A fitted model's guesses for possibly hypothetical materials (not calculations).

formula, space group, functional, result
amorphous Si57Ti37La6 oxide, -, an ML model of a learned potential, mass density ρ_m 3.0 g/cm^3
Y2Au2Al, P4/mbm, ML-DFT-r2SCAN, intrinsic resistivity at 300 K 49 μΩ·cm